crystal & space group & system & functional & remark & result \\
\hline
glassy Sn0.7P0.19W0.11O2.205 & - & - & ML-r2SCAN & a learned potential made the glass & εs 12.0 \\
ScHf2N & C222_1, No. 20 & - & ML-r2SCAN & - & incompressibility 131 GPa \\
KNb3S6(TeS3)2 & Pbcm, No. 57 & - & ML-r2SCAN & - & electron effective mass m* 2.02 m0 \\
AlInAs2(112) [zincblende (110)]/Ag2ZnSnS4(001) interface & - & - & ML-r2SCAN+rVV10 with HSE06 band edges & - & valence band offset Ev(film) − Ev(substrate) -0.01 eV \\
WSe2 & R3m & W vacancy, in the growth that favours it most & ML-r2SCAN+rVV10 with HSE06 band edges & further charges may be stable & formation energy (EF = Eg/2) 3.18 eV \\
Sc2Cu3Au (001) surface & P4mm, No. 99 & - & ML-r2SCAN & - & workfunction 4.59 eV \\
GaAl3O6 & P-1 & Ti on Al's site & ML-HSE06 & further charges may be stable & (−/0) charge transition level above the VBM 5.77 eV \\
Rh-doped Cu at 900 K & - & - & ML-r2SCAN & - & GB segregation free energy -0.13 eV \\
NiMo2Ru2PtW2 & Pmmm, No. 47 & - & ML-r2SCAN & - & incompressibility 303 GPa \\
ordered Mg0.125Cd0.875O & P3m1, No. 156 & hydrogen in an interstitial position (H_i) & ML-r2SCAN with HSE06 band edges & further charges may be stable & (0/+) charge transition level above the VBM 1.42 eV \\
Bi6Fe4O15 & P1, No. 1 & T = 300 K & ML-r2SCAN+U & - & κL (isotopically pure) 1.28 W m⁻¹ K⁻¹ \\
Dy6InGeSe4 & P6/mmm, No. 191 & - & ML-r2SCAN & - & formation energy -1.65 eV/atom \\
Mo & Im-3m & dilute Ga solute & ML-r2SCAN & - & enthalpy of solution from the pure element -0.22 eV \\
glassy Ge0.04Te0.49Se0.47 & - & - & ML-r2SCAN & a learned potential made the glass & εs 23.4 \\
Ni3Mo3As4N2 & R-3m, No. 166 & - & ML-r2SCAN & - & formation energy -0.30 eV/atom \\
In0.75Al0.25As0.5625P0.4375–Mg0.75Hg0.25Se heterointerface grown on InP(001) & - & - & ML-HSE06 with spin–orbit coupling & this method failed a lab check & conduction band offset Ec(second layer) − Ec(first layer) -0.04 eV \\